Estimated by a model fitted to DFT

| Crystal | Symmetry | System | Theory | Remark | Result |
|---|---|---|---|---|---|
| beta-Ga2O3 | - | Mo_Ga-Mo_Ga pair | ML-predicted HSE06 | - | binding energy (positive if they attract) (between neutral defects) 0.19 eV |
| 4H-SiC | P63mc | C_Si-Co_i pair | ML-estimated HSE06 | - | complex binding energy with E_F at mid-gap 0.91 eV |
| ferroelectric orthorhombic HfO2 | - | Se replacing an O atom next to an extra, interstitial F atom | ML-HSE06 | shallow levels aren't counted | thermodynamic charge transition level (+1/-1) from the valence band 2.26 eV |
| Hf0.5Zr0.5O2 in hafnia's polar orthorhombic form, with Hf and Zr in alternate (001) planes | - | one Ta atom in place of a host Zr atom in the first coordination shell of the S_O substitutional defect | ML-predicted HSE06 | shallow levels aren't counted | thermodynamic charge transition level (+3/+1) from the valence band 1.89 eV |